# Properties predicted by machine learning

a crystalline Ir<sub>3</sub>Al gate on amorphous HfO<sub>2</sub>, with 4.5 O/nm² at the interface was studied in ML-r2SCAN meta-GGA (remark: a learned potential made the glass; this method failed a lab check), where its effective work function equals 4.99 eV.